# Surrogate-model predictions for known or invented materials (not simulated directly)

Crystal & Symmetry & Case & Functional & Energy cost of swapping two nearby atoms [eV] \\
\hline
triclinic KCe$_3$Ta$_9$CuO$_{29}$ & P-1 & Ce and Ta on each other's sites, charge: 0 & ML-r2SCAN & 1.70 \\
tetragonal strontium zinc gallium silicide (Sr$_2$Zn$_4$GaSi$_3$) & P-4m2 & Si and Zn on each other's sites, charge: 0 & ML-r2SCAN & -0.06 \\
rhombohedral copper aluminum oxide (CuAl$_3$O$_6$) & R32 & Al and Cu on each other's sites, charge: 0 & ML-r2SCAN & 0.19 \\
ZnBeS2 & Pca21 & Be and S on each other's sites, charge: 0 & ML-r²SCAN+rVV10 & 7.50 \\
triclinic MgGa$_2$Ag$_2$GeTe$_4$Se$_5$ & P-1 & Ag and Mg on each other's sites, charge: 0 & ML-r2SCAN & 0.08 \\
tetragonal MgSiP$_2$ & I-42d & Si and Mg on each other's sites, charge: 0 & ML-r2SCAN & 1.80 \\
monoclinic Zn$_3$Te$_4$Pt$_9$C$_4$ & C2 & C and Pt on each other's sites, charge: 0 & ML-r2SCAN & 3.30 \\
orthorhombic barium scandium gallium oxide (Ba$_2$ScGaO$_5$) & Ima2 & Ga and Sc on each other's sites, charge: 0 & ML-r2SCAN & 0.95 \\
tetragonal Y$_6$Co$_5$Ni$_4$Se$_8$S$_3$ & P-4 & Ni and Se on each other's sites, charge: 0 & ML-r²SCAN+rVV10 & 2.95 \\
tetragonal yttrium barium antimonide (YBaSb$_2$) & P4/nmm & Ba and Sb on each other's sites, charge: 0 & ML-r²SCAN+rVV10 & 3.35 \\
monoclinic rubidium lithium lead oxide (Rb$_2$Li$_2$PbO$_4$) & C2/m & Li and Rb on each other's sites, charge: 0 & ML-r2SCAN & 1.90 \\
Y3ScO6 & Ia-3 & Sc and Y on each other's sites, charge: 0 & ML-r2SCAN & -0.10 \\